crystal & symmetry & functional & static permittivity \\
\hline
Cs₂InSnH₆Ru & P4₂/m & ML-DFT (r2SCAN) & 11.3 \\
Sc₄Ge₂W₃S₁₄ & P1̄ & ML-r2SCAN and r2SCAN+rVV10 & 14.9 \\
BaGaO(BO₃) & Pccn & ML-DFT (r2SCAN) & 8.8 \\
Cs2ZnH4 & Pnma & ML-DFT (r2SCAN) & 7.6 \\
lead gallium oxide PbGa₂O₄ & P2₁ & ML-r2SCAN+rVV10 & 16.9 \\
MgH₂S₄O₁₄ & P2₁/c & ML-r2SCAN+rVV10 and HSE06 & 4.55 \\
C₄H₆Nb₂S₆ & P2₁/c & ML-r2SCAN+U+rVV10 and HSE06 & 6.43 \\
Al₄SbP₃ & P4̄3m & ML-r2SCAN and r2SCAN+rVV10 & 10.4 \\
AgInGeSe4 & I-4 & ML-r2SCANh & 9.9 \\
TeSeO4 & Cc & ML-DFT (r2SCAN) & 17.0 \\
BiOS & I4/mmm & ML-DFT (r2SCAN) & 67 \\
CaSr₃Sb₂O & I4mm & ML-r2SCAN and r2SCAN+rVV10 & 17.1 \\
sodium neptunium fluoride Na₂NpF₈ & I4/mmm & ML-DFT (r2SCAN) & 6.37 \\
YPS₄ & I4₁/acd & ML-r2SCAN and r2SCAN+rVV10 & 10.7 \\
gadolinium aluminum oxide Gd₃AlO₆ & Cmc2₁ & ML-r2SCAN, with HSE06's ε∞ & 14.3 \\
dysprosium tungsten oxide Dy₂W₃O₁₂ & C2/c & ML-DFT (r2SCAN) & 11.5 \\
lanthanum silver gallium sulfide La₂AgGaS₅ & Cmc2₁ & ML-r2SCAN and r2SCAN+rVV10 & 18.2 \\
β-LiGaO₂ & - & ML-DFT (r2SCAN) & 6.7 \\
LiGeTe & Pnma & ML-DFT (r2SCAN) & 15.0 \\
francium sodium fluoride FrNaF₂ & P3₁21 & ML-r2SCAN and HSE06 & 7.4 \\
Ca3MgSi2O8 & Pmc21 & ML-r2SCAN+U & 9.9 \\
barium cobalt fluoride BaCoF₄ & Cmc2₁ & ML-PBEsol+U & 10.9 \\
Ta₂S₃(SeS₃)₂ & C2/m & ML-r2SCAN+D4 & 13.7 \\
barium lutetium indium sulfide Ba₃LuInS₆ & Pm & ML-r2SCAN and r2SCAN+rVV10 & 14.0 \\
calcium tantalum tungsten oxide Ca₂TaWO₆ & P2₁/c & ML-r2SCAN+U, with HSE06's ε∞ & 20.3 \\
tin niobium oxide Sn₄Nb₂O₉ & Pbcn & ML-r2SCAN+U and HSE06 & 34.2 \\
calcium titanium oxide Ca₆TiO₈ & Fm3̄m & ML-DFT (r2SCAN) & 14.7 \\
sodium iodide NaI & P3̄m1 & ML-r2SCAN and r2SCAN+rVV10 & 6.00 \\
RaLa2H8 & Immm & ML-DFT (r2SCAN) & 16.2 \\
Cs4Ga3H8S & P-1 & ML-DFT (r2SCAN) & 7.3 \\
cesium actinium bismuth sulfide Cs₄Ac₃BiS₈ & R3̄m & ML-r2SCAN+rVV10 & 16.4 \\
SiGe₂O₄ & P4₂/mbc & ML-DFT (r2SCAN) & 12.1 \\